# Surrogate-model predictions for real and hypothetical materials (not simulated directly)

We ran ML-r2SCAN+rVV10 with HSE06 band edges on a CuInO2(11-20)/CaZnF4(001) stack and found that its valence offset (film less substrate) is 4.7 eV.